Machine-learning estimates, not calculations

When a film of TiAl (110) on Ge (100) is calculated with estimated r²SCAN+rVV10 (remark: this method failed a lab check: work of separation), the work of separation is 2.88 J/m².
When a film of BaSnO$_{3}$ (110) on ZnCl$_{2}$ (010) is calculated with estimated r²SCAN+rVV10, the work of separation is 1.25 J/m².
We ran estimated r²SCAN+rVV10 on a film of Cs$_{2}$SnCl$_{6}$ (100) on SrGd$_{2}$O$_{4}$ (001) and found that its work of separation is 0.3 J/m².
We ran estimated r²SCAN+rVV10 on P-3m1 TiSe2(0001) on Im-3m Na(100) and found that its work of separation is 1.16 J/m².
When Pm-3m ZrRu(111) on Pnma CaTiO3(010) is calculated with estimated r²SCAN+rVV10 (remark: this method failed a lab check: work of separation), the work of separation is 2.44 J/m².
We ran estimated r²SCAN+rVV10 on a film of TaSi$_{2}$ (10-10) on PdGa (100) and found that its work of separation is 2.91 J/m².
When a Cr (110) coating on TiO$_{2}$ (001) (brookite type) is calculated with estimated r²SCAN+rVV10 (remark: this method failed a lab check: a work of adhesion's change between two substrates), the work of separation is 2.22 J/m².
We ran estimated r²SCAN+rVV10 on a film of Rb$_{2}$P$_{3}$ (001) on KNdTe$_{2}$ (10-14) and found that its work of separation is 0.28 J/m².
When a film of VH$_{2}$ (110) on tetragonal GeO$_{2}$ (110) is calculated with estimated r²SCAN+rVV10 (remark: this method failed a lab check: work of separation), the work of separation is 1.87 J/m².
When a film of SnO$_{2}$ (110) on hexagonal CdSe (10-10) is calculated with estimated r²SCAN+rVV10, the work of separation is 1.02 J/m².
We ran estimated r²SCAN+rVV10 on a film of CuS$_{2}$ (110) on CaI$_{2}$ (0001) (remark: this method failed a lab check: work of separation) and found that its work of separation is 0.18 J/m².
We ran estimated r²SCAN+rVV10 on a film of CoPt (001) on Na$_{3}$OCl (110) (remark: this method failed a lab check: work of separation) and found that its work of separation is 0.67 J/m².
When Sr(111) on LaInO3(010) (orthorhombic perovskite structure) is calculated with estimated r²SCAN+rVV10 (remark: this method failed a lab check: a work of adhesion's change between two substrates), the work of separation is 3.12 J/m².
We ran estimated r²SCAN+rVV10 on Pm-3m HfRu(100) on Fd-3m Si(110) (remark: this method failed a lab check: work of separation) and found that its work of separation is 4.96 J/m².
We ran estimated r²SCAN+rVV10 on a film of Ti$_{3}$AlC (100) on ThSe (100) and found that its work of separation is 2.68 J/m².
We ran estimated r²SCAN+rVV10 on a film of YPd$_{3}$ (100) on Sr$_{3}$V$_{2}$O$_{8}$ (0001) (remark: this method failed a lab check: work of separation) and found that its work of separation is 1.12 J/m².
We ran estimated r²SCAN+rVV10 on C2/m CoGe(110) on Im-3m Cr(100) and found that its work of separation is 3.99 J/m².
When a film of NbAu$_{2}$ (10-10) on Pd$_{2}$Si (10-10) is calculated with estimated r²SCAN+rVV10, the work of separation is 4.11 J/m².
When Fm-3m Ag(100) on Pm-3m MgAg(100) is calculated with estimated r²SCAN+rVV10, the work of separation is 1.99 J/m².
When a film of HfSi$_{2}$ (001) on LaMg$_{2}$ (110) is calculated with estimated r²SCAN+rVV10, the work of separation is 2.33 J/m².
We ran estimated r²SCAN+rVV10 on a film of RbF (100) on GaP (110) and found that its work of separation is 0.23 J/m².
We ran estimated r²SCAN+rVV10 on a film of Ir (111) on Mo$_{3}$Ga (111) and found that its work of separation is 5.1 J/m².
When a film of Cu$_{3}$Al (001) on hexagonal GaN (11-20) is calculated with estimated r²SCAN+rVV10 (remark: this method failed a lab check: work of separation), the work of separation is 1.7 J/m².
When a film of YGe$_{3}$ (010) on TiCoSb (110) is calculated with estimated r²SCAN+rVV10 (remark: this method failed a lab check: work of separation), the work of separation is 2.62 J/m².
When a film of CaAg (111) on Au (100) is calculated with estimated r²SCAN+rVV10, the work of separation is 2.54 J/m².
When a film of CaMoO$_{4}$ (101) on LiO (0001) is calculated with estimated r²SCAN+rVV10, the work of separation is 1.21 J/m².
When a film of tetragonal YSi$_{2}$ (001) on NbC (100) is calculated with estimated r²SCAN+rVV10, the work of separation is 1.45 J/m².
When a film of HfH$_{2}$ (101) on K$_{2}$MgH$_{4}$ (001) is calculated with estimated r²SCAN+rVV10 (remark: this method failed a lab check: work of separation), the work of separation is 0.58 J/m².
When Fm-3m NbN(100) on P63/mmc YCuO2(11-22) is calculated with estimated r²SCAN+rVV10 (remark: this method failed a lab check: work of separation), the work of separation is 1.55 J/m².
We ran estimated r²SCAN+rVV10 on P63/mmc NiAs(10-11) on R-3m PtCoO2(11-20) and found that its work of separation is 2.11 J/m².
We ran estimated r²SCAN+rVV10 on a film of CoPt (100) on TiTe$_{2}$ (0001) and found that its work of separation is 1.46 J/m².
When a film of Mo$_{3}$B$_{2}$ (110) on SnSe (100) [Pnma] is calculated with estimated r²SCAN+rVV10 (remark: this method failed a lab check: work of separation), the work of separation is 2.24 J/m².